The following values are all machine-learning estimates of the named functional's results, rather than calculations or measurements. Some random noise has been added.

For the S interstitial at the Ge(111) face beneath a layer of GdSi2 (remark: an idealized interface), we find the ML-estimated r2SCAN bulk-to-interface segregation energy to be about -3.95 eV.
In ML-estimated r2SCAN, the minimum segregation energy (interface minus semiconductor interior, at the most favourable site) associated with Zn at a site normally held by Si at the SiGe(001) face beneath a layer of In (remark: an idealized interface) is -0.06 eV.
For a system consisting of YPt2 on Si(001) with the B-on-Si substitution at the interface (remark: an idealized interface), the ML-estimated r2SCAN segregation energy (final minus initial energy as the dopant leaves the semiconductor interior for the best interface site) is -0.37 eV.
Within the ML-estimated r2SCAN approximation, the interface segregation energy for one Al atom in place of a host Ge atom sitting between the Ti2N (relaxed from COD 1100031) film and the Ge(111) surface (remark: an idealized interface) takes the value -0.6 eV.
The value we adopt for the ML-estimated r2SCAN bulk-to-interface segregation energy of substitutional Sb on the Si site at the Si(001) face beneath a layer of amorphous Ga2O3 (remark: an idealized interface; a learned potential made the glass) is -0.5 eV.
Our ML-estimated r2SCAN estimate of the interface segregation energy for the Be (hcp)/Si(110) heterointerface hosting the Ru interstitial (remark: an idealized interface) is -2.01 eV.
The ML-estimated r2SCAN prediction for the segregation energy per dopant atom of Sn on a host lattice site at the SiGe(110) face beneath a layer of NiGa (remark: an idealized interface) is -0.2 eV.
Note that the ML-estimated r2SCAN interface segregation energy (lowest-energy interface site minus semiconductor bulk site) for the Ti interstitial at the interface between TiAl3 (D022) and Si(111) (remark: an idealized interface) is about -1.7 eV.
